Values estimated by a neural network for known or invented materials (not simulated directly)

crystal  symmetry  system  method  remark  transition level ε(-1/0) measured from the VBM [eV]
Cu2GeSnSe3S  #8  aluminum on the tin site  ML-r²SCAN with HSE06 band edges  further charges may be stable  0.16
Ca5Ga2Sb6  #55  carbon on the antimony site  ML-HSE  further charges may be stable  0.00
Ag2BeGeS4  I-4  Fe on Ge's site  ML-r²SCAN with HSE06 band edges  further charges may be stable  0.84
ZnGa2SnAs4  I-42m  As vacancy  ML-HSE  further charges may be stable  0.74
YPrO3  P21/m  Pr vacancy  ML-HSE  further charges may be stable; 4f levels left out  1.17
SnAgYSe3  #7  vacancy on the silver sublattice  ML-r²SCAN+rVV10 with HSE06 band edges  further charges may be stable  0.00
MoO3  #14  rhenium on the molybdenum site  ML-HSE  further charges may be stable  2.80
HfSnS3  #62  niobium on the hafnium site  ML-DD-RSH-CAM  further charges may be stable  1.19
BaMoO4  #88  iron on the molybdenum site  ML-r²SCAN with HSE06 band edges  further charges may be stable  2.52
inverse spinel MgGa2O4  #91  lithium on the magnesium site  ML-HSE  further charges may be stable  0.98
ErB3O6  #14  silicon on the boron site  ML-DD-RSH-CAM  further charges may be stable; 4f levels left out  7.45
C16H11Cl4CsO6  P-1  As on C's site  ML-HSE  further charges may be stable  2.51